Read every value below as a machine-learned estimate of what the stated method would give, not as a calculation or measurement. Some random noise has been added.

Note on the Sn(100)/Ta-terminated ε-Fe2N-structured Ta2N(0001) junction incorporating an amount of H equivalent to 0.67 ML (remark: this method has passed no lab check, and failed one on pairs that react): relaxed work of separation (cost per unit area of detaching the film, with the impurity on the more favourable face) with estimated r2SCAN+rVV10 is about 2.3 J/m2.
Next is one Mn atom in an interstitial position at the interface between NiGe and Si(110) (remark: an idealized interface), where estimated r2SCAN puts the segregation energy (minimum dopant energy over interface sites minus its energy within the semiconductor) at about -2.1 eV.
Q: What is the estimated HSE06 binding energy of the complex (isolated defects minus complex) for neutral pair from neutral constituents for a substitutional beryllium atom complexed with a ruthenium interstitial defect in diamond-cubic Ge? A: 1.70 eV.
Based on estimated HSE06, the binding energy E_b (neutral pair from neutral constituents, energy cost of separating the pair) for a sodium interstitial adjacent to an aluminum interstitial in rutile titanium dioxide is estimated at 0.1 eV.
Checked the estimated r2SCAN+rVV10 relaxed interfacial work of separation for an overlayer of Co(0001) on monoclinic tungsten trioxide-structured WO3(001) with 5.5 atoms/nm² of C at the buried interface (remark: this method failed a lab check: a work of adhesion's change between two substrates) and got 0.8 J/m2.
The estimated r2SCAN+rVV10 work of adhesion (energy per area to part the interface into relaxed surfaces, leaving the impurity where the energy is lower) for aluminium diboride-structured ScB2(10-11) covered first with an amount of B equivalent to 0.67 ML and then with AgMg(110) (remark: this method has passed no lab check, and failed one on pairs that react) is about 1.9 J/m2.
Property: pairing energy (neutral defects, energy released on pairing); system: interstitial nitrogen complexed with a substitutional aluminum impurity in diamond cubic Si; estimated HSE06 value: 1.4 eV.
